Estimates for ideal, clean interfaces

[surrogate r2SCAN+rVV10] CoGa(110)/KNO3(11-20) interface (remark: this method failed a lab check: work of separation): interface separation energy = 0.53 J/m^2
[surrogate r2SCAN+rVV10] P4/mmm CoPt(101) on Fd-3m LuIr2(100): interface separation energy = 3.57 J/m^2
[surrogate r2SCAN+rVV10] TmNiSb(110)/Si(110) interface: interface separation energy = 2.27 J/m^2
[surrogate r2SCAN+rVV10] Sb2Te(0001)/FePt(001) interface: interface separation energy = 2.24 J/m^2
[surrogate r2SCAN+rVV10] Fe2B(211)/BaB2Se6(001) interface (remark: this method failed a lab check: work of separation): interface separation energy = 1.27 J/m^2
[surrogate r2SCAN+rVV10] P213 PdGa(100) on I4/mmm VNi3(001): interface separation energy = 3.74 J/m^2
[surrogate r2SCAN+rVV10] VB2(10-11)/MgCl2(0001) interface (remark: this method failed a lab check: work of separation): interface separation energy = 0.26 J/m^2
[surrogate r2SCAN+rVV10] P63/mmc Os(10-10) on Fd-3m Ge(100) (remark: this method failed a lab check: work of separation): interface separation energy = 3.44 J/m^2
[surrogate r2SCAN+rVV10] Li(110) bonded to N-terminated Ta2N(0001) (remark: this method has passed no lab check, and failed one on pairs that react): work of interfacial separation per unit area = 2.77 J/m^2
[surrogate r2SCAN+rVV10] IrO2(101)/cubic ZnS(110) interface (remark: this method failed a lab check: work of separation): interface separation energy = 0.91 J/m^2
[surrogate r2SCAN+rVV10] Pd(100)/TbHg(100) interface: interface separation energy = 4.42 J/m^2
[surrogate r2SCAN+rVV10] Cu3TaSe4(110)/KAuO2(001) interface: interface separation energy = 0.31 J/m^2
[surrogate r2SCAN+rVV10] CuZn(110) bonded to baddeleyite-type HfO2(−111) (remark: this method failed a lab check: a work of adhesion's change between two substrates): work of interfacial separation per unit area = 0.94 J/m^2
[surrogate r2SCAN+rVV10] Au(110)/TiAlN2(001) [rock salt (100)] interface: interface separation energy = 2.12 J/m^2
[surrogate r2SCAN+rVV10] Rh(111) bonded to RhSi(110) (remark: this method has passed no lab check, and failed one on pairs that react): work of interfacial separation per unit area = 4.02 J/m^2
[surrogate r2SCAN+rVV10] MgB2(10-11)/Mg4Nb2O9(0001) interface (remark: this method failed a lab check: work of separation): interface separation energy = 1.07 J/m^2
[surrogate r2SCAN+rVV10] CuInTe2(001)/NaF(100) interface: interface separation energy = 0.13 J/m^2
[surrogate r2SCAN+rVV10] BaTe(100)/ZnGa2Se4(001) interface: interface separation energy = 0.79 J/m^2
[surrogate r2SCAN+rVV10] Ni3Sn4(20-1)/Ge(110) interface (remark: this method failed a lab check: work of separation): interface separation energy = 1.93 J/m^2
[surrogate r2SCAN+rVV10] I-42d MgSiAs2(101) on I41/amd Mg2NF(001): interface separation energy = 0.85 J/m^2
[surrogate r2SCAN+rVV10] MgS(100)/rhombohedral CuAlO2(01-12) interface: interface separation energy = 0.56 J/m^2
[surrogate r2SCAN+rVV10] Nb3B2(111)/Cu2GeTe3(010) interface: interface separation energy = 2.48 J/m^2
[surrogate r2SCAN+rVV10] V(110)/Nb3Te(100) interface: interface separation energy = 4.13 J/m^2
[surrogate r2SCAN+rVV10] Ti9Se2(100)/Pt2Ge3(100) interface: interface separation energy = 4.15 J/m^2